Estimates only: a machine-learned model predicted what each named method would give, and no value below is a calculation or measurement. Some random noise has been added.

The ML-estimated r²SCAN segregation energy (final minus initial energy as the dopant leaves the semiconductor interior for the best interface site) for a substitutional In atom at the boundary between Si(001) and a film of Ga (remark: an idealized interface) is about -1.4 eV.
The value we adopt for the ML-estimated r²SCAN work of separation after relaxation of Ir(111) in contact with Pd2Si(0001) across an interface containing 1.1e15 atoms/cm² of N (remark: not checked against measurements) is 0.9 J/m2.
With the ML-estimated r²SCAN functional, the segregation energy per atom (most stable interface position minus a position inside the semiconductor) for an extra Hf atom between lattice sites at the boundary between Si(110) and a film of NiP (remark: an idealized interface) works out to -3.6 eV.
Going by ML-estimated HSE, the binding energy (positive if they attract) (between neutral defects) for the Cl(O)–Si(O) complex in monoclinic Ga2O3 should be 0.0 eV.
The ML-estimated HSE prediction for the association energy (neutral pair from neutral constituents, positive = bound) of a zirconium dopant on a germanium site complexed with a hafnium dopant on a germanium site in zinc-blende SiGe (long-range-ordered alloy) is about 0.8 eV.
Modelling an extra Fe atom between lattice sites bound to a vacant site bordered by two Ga in substitutional positions in Si-I with ML-estimated HSE, one finds that the incremental binding energy (separate cluster and interstitial minus the combined complex, all neutral) is 2.5 eV.
System: Zn on Mo's site next to interstitial Cu in 2H-MoS2 (P63/mmc); functional: ML-estimated HSE; complex binding energy (neutral pair from neutral constituents, isolated defects minus complex): 1.7 eV.
System: an overlayer of Co(0001) on Al-terminated V2AlC(0001) with Mn impurities at 9.9e14 cm⁻² at the buried interface (remark: this method has passed no lab check, and failed one on pairs that react); functional: ML-estimated r2SCAN+rVV10; relaxed adhesion energy (work per area to split the interface, minimized over which surface keeps the impurity): about 3.43 J/m2.
Property: pairing energy (neutral defects, positive means attraction); system: Na at an interstitial site neighboring vanadium at an interstitial site in zinc-blende Si0.5Ge0.5 (an ordered alloy); ML-estimated HSE value: 1.0 eV.
The short answer is that the ML-estimated r²SCAN dopant segregation energy for Sn occupying one Si site at the interface that Si(001) forms with Au (remark: an idealized interface) is -0.5 eV.
ML-estimated r²SCAN | Ga substituting for Si at an interface site in the Mo/Si(001) stack (remark: an idealized interface) | energy of segregation (dopant at the optimal interface site minus dopant in the semiconductor) | about -1.11 eV
If you need the separation energy per unit area (after relaxation, impurity kept on the side that minimizes the energy) for Ru(0001) bonded to baddeleyite-structured HfO2(111) with 4.1e14 S atoms per square centimetre in between (remark: not checked against measurements), ML-estimated r²SCAN gives 0.08 J/m2.
When an interface holding 4.5 atoms of N per square nanometre between W(110) and V2C(111) (remark: not checked against measurements) is treated with ML-estimated r²SCAN, the relaxed work of separation is 3.5 J/m2.
In ML-estimated HSE, the binding energy Eb (neutral defects, positive means attraction) associated with an Au–Ag defect pair (Au(Si)–Ag(i)) in zinc-blende Si0.5Ge0.5 (modeled as an ordered alloy) is 1.4 eV.
Property: interfacial work of separation; system: the interface between Au(111) and Co-terminated CoSi(111) containing 5.0e14 C atoms per square centimetre (remark: this method has passed no lab check, and failed one on pairs that react); ML-estimated r2SCAN+rVV10 value: about 2.28 J/m2.
The predicted E_bind (neutral defects, positive if bound) for H on Ge's site next to Zn on Ge's site in zinc-blende SiGe (F-43m, an ordered alloy), using ML-estimated HSE, is 1.3 eV.
The ML-estimated HSE value of the binding energy (neutral pair from neutral constituents, energy released on pairing) for a vacancy of C next to interstitial Zn in 3C-SiC (F-43m) is 3.7 eV.
